Properties predicted by machine learning for known or invented materials.

## AgGaSeTe (I212121), at 300 K
ML-r²SCAN results
isotopically pure κ_ph: 0.68 W/m-K

## Ga₂Ag₂Te₃S (C2), S-site vacancy (VS)
ML-HSE results
remark: further charges may be stable
E(0/−1) - E_VBM: 1.03 eV

## melt-quenched amorphous Te₅₃Si₂₉Ge₁₄Sn₄
ML-r2SCAN+rVV10 results
remark: a learned potential made the glass
material density: 4.67 g/cm3

## V₂Te₂O₉(1 0 0) (Fdd2), from the bulk band edges
ML-r2SCAN+rVV10 results
IP: 8.32 eV

## Mg₂GeO₄ (Pnma), neutral Mg-site vacancy (VMg), Mg-rich regime
ML-r²SCAN results
energy of formation: 9.66 eV

## Ba2Sr2Pd3 (C2/m)
ML-r²SCAN results
Drude plasma energy ħΩ_p: 2.23 eV

## melt-quenched amorphous Fe₃₈B₃₇P₂₅
ML-r²SCAN results
remark: a learned potential made the glass
material density: 5.62 g/cm3

## Sc2VO5 (C2/c)
ML-r2SCAN+U results
remark: without LO-TO splitting
top zone-centre optical mode: 804 1/cm

## Ir host with N solute at T = 850 K
ML-r²SCAN results
GB segregation free energy: -1.10 eV

## NH₄GaF₄ (P4₂/mbc)
ML-r2SCAN and r2SCAN+rVV10 results
static relative permittivity: 6.20

## melt-quenched amorphous HfO₂-MgO-B₂O₃ (molar ratio 69.5:25.3:5.3)
ML-r2SCAN+rVV10 results
remark: a learned potential made the glass
material density: 7.84 g/cm3

## Cu₂Co₂Nb₃(1 1 2) (I4/mmm)
ML-r²SCAN results
work function φ: 4.01 eV

## RuMnBa₄O₈ (Cmmm)
ML-r2SCAN+U results
remark: without LO-TO splitting
top zone-centre optical mode: 666 1/cm

## melt-quenched amorphous Se₇₄Sb₁₇Ge₉
an ML model of a learned potential results
mass density ρ_m: 4.62 g/cm3

## Al₄SbP₃ (P-43m), P–Sb antisite pair, charge: 0
ML-r2SCAN+rVV10 results
antisite pair formation energy (nearby sites): -0.31 eV

## melt-quenched amorphous PbO/Al₂O₃-doped HfO₂ (8.6 mol% PbO and 7 mol% Al₂O₃)
ML-r2SCAN+rVV10 results
remark: a learned potential made the glass
formation energy relative to the pure elements: -3.54 eV/atom

## LaScO3/Sr0.5Pb0.5Sn0.75Ti0.25O3 on KTaO3(001)
an ML model of a dielectric-dependent hybrid + spin-orbit coupling results
remark: this method failed a lab check
conduction band step from LaScO₃ to Sr₀.₅Pb₀.₅Sn₀.₇₅Ti₀.₂₅O₃: -1.59 eV

## Nd3S4 (I-43d)
ML-r²SCAN results
remark: 4f levels left out
predicted band-gap energy: 0.00 eV

## BaTaP₂O₈ (C2/m), Ba vacancy hopping, ion charge: 2, path: the easiest
ML-HSE06 on a learned potential's paths results
E_mig: 1.71 eV

## melt-quenched amorphous Te₆₁As₂₂Si₁₇
ML-r2SCAN+D3 results
remark: a learned potential made the glass
energy of formation (E_form): 0.06 eV/atom

## AuAg₂Ba₃ (Cmmm)
ML-r²SCAN results
predicted band-gap energy: 0.00 eV

## amorphous La44Ti28Pd16Zr12 oxide
ML-r2SCAN+rVV10 results
remark: a learned potential made the glass
material density: 5.64 g/cm3

## BaSiAs₂(1 1 0) (I-42d)
an ML model of the study of adsorption in HSE06+D4 (starting from r2SCAN's structures) results
ΔE_ads of S (HSE06-D4): -1.23 eV

## MgCdTeS (R3m)
ML-r2SCAN+rVV10 results
isotopically pure average lattice thermal conductivity at 300 K (r2SCAN, BTE): 7.2 W/m-K